Machine-learning estimates, not calculations

A complex of substitutional beryllium on the hafnium site and substitutional sodium on the hafnium site in ferroelectric orthorhombic hafnia was studied in estimated HSE06 hybrid DFT, where its binding energy (positive if they attract) (Be_Hf(0) + Na_Hf(0) → Be_Hf–Na_Hf(0)) equals 1.92 eV.

Within ML-predicted HSE06 hybrid DFT, interstitial Ga next to interstitial K in wurtzite GaN [P63mc] is found to have a binding energy (positive if they attract) (Ga_i(+3) + K_i(+1) → Ga_i–K_i(+4)) of -1.03 eV.

A complex of substitutional beryllium on the silicon site and the chromium interstitial in beta-silicon carbide was studied in ML-predicted HSE06 hybrid DFT, where its binding energy (positive if they attract) (Be_Si(-1) + Cr_i(+1) → Be_Si–Cr_i(0)) equals 3.19 eV.